Estimates, from a fitted model

For each compound: ML-estimated band gap [eV]; ML-estimated formation enthalpy [eV/atom]; ML-estimated characteristic Debye temperature [K]; ML-estimated melting point [K]; ML-estimated shear modulus G [GPa]
Al₀.₉Ga₀.₁As = 2.25 -0.57 380 1722 43
NdBaBS₄ (P2₁/m, monoclinic) = 3.12 -1.80 263 1470 24
Se₃Ti₀.₉Zr₀.₁S₅ = 1.32 -0.49 190 611 10
AgCu₃Mg₂S₅ = 1.66 -0.73 272 1184 22
Hg₂Na₂Se₃ = 1.68 -0.67 150 904 12
Pb₀.₈₉Ag₀.₁₁Se = 0.39 -0.47 158 1115 20
Ti₀.₉₈Sn₀.₀₂S₂ (P3̄m1, trigonal) = 0.73 -1.43 325 1424 28
Sr₀.₈Ca₀.₂O₃K₄ = 3.40 -1.75 307 1179 18
Ta₁₁Al₀.₅Co₄.₅O₃₀ = 3.02 -2.76 460 1963 90
CaCuNbO₄F = 2.48 -2.71 443 1650 51
Tl₂GeAs₂Se₆ = 1.32 -0.27 150 643 11
Ba₃As₃ClO₁₀ = 4.87 -2.38 308 1471 27
HoBS₃ (Pna2₁, orthorhombic) = 2.83 -1.43 323 1386 32
Sr₂Mg₀.₉₆Zn₀.₀₄MoO₆ (I4/m, tetragonal) = 2.69 -2.88 465 2121 71
SrAs = 0.71 -1.20 252 1628 24
Al₀.₁₃AsGa₀.₈₇ = 1.57 -0.44 342 1407 45